These calculated values have been blurred a little, so none is exact.

With approximate r2SCAN (VASP, on a learned potential's structure, cutoff ev: 450, mesh ang: 32, semicore: True), the segregation energy per defect for the Ru(10-11) GB with C_i at site 1 is about -0.74 eV.
With approximate r2SCAN (Ansatz, on a learned potential's structure, cutoff ev: 600, mesh ang: 50), the segregation energy per defect for a Σ27(115) grain boundary in Cu with O for its roomy atom, in a 3-fold cell is -0.17 eV.
In the case of a Σ = 9 (114) CSL boundary in molybdenum whose interstitial voids 1 and 3 are occupied by O and C respectively, the segregation energy per defect from approximate DFT (r2SCAN) is about -1.89 eV.
The value we adopt for the approximate r2SCAN (VASP, on a learned potential's structure, mesh ang: 32) segregation energy per defect of the S-doped W Σ7(123) grain boundary (interstitial site 1) is -3.54 eV.
